Output of a DFT surrogate for real and hypothetical materials (not calculations)

When the PdTa/a-HfSiO4 interface is calculated with ML-r²SCAN (remark: a learned potential made the glass; this method failed a lab check), the effective work function is 4.40 eV.

When the largely disordered Ca3Mo/a-SiO2 interface is calculated with ML-r²SCAN (remark: a learned potential made the glass; this method failed a lab check), the effective work function is 2.95 eV.

We ran ML-r²SCAN on the Ca3Y/a-Al2O3 interface (remark: a learned potential made the glass; this method failed a lab check) and found that its effective work function is 3.28 eV.

We ran ML-r²SCAN on the crystalline MoTa/a-HfO2 interface, with 7 O/nm² at the interface (remark: a learned potential made the glass; this method failed a lab check) and found that its effective work function is 4.21 eV.

When the Y3La/a-HfO2 interface is calculated with ML-r²SCAN (remark: a learned potential made the glass; this method failed a lab check), the effective work function is 3.29 eV.

When CdMo on amorphous ZrO2 is calculated with ML-r²SCAN (remark: a learned potential made the glass; this method failed a lab check), the effective work function is 3.89 eV.

We ran ML-r²SCAN on the crystalline Hf3Zr/a-Al2O3 interface, with 2 O/nm² at the interface (remark: a learned potential made the glass; this method failed a lab check) and found that its effective work function is 3.61 eV.

We ran ML-r²SCAN on the AlV/a-Al2O3 interface, with 7 O/nm² at the interface (remark: a learned potential made the glass; this method failed a lab check) and found that its effective work function is 3.93 eV.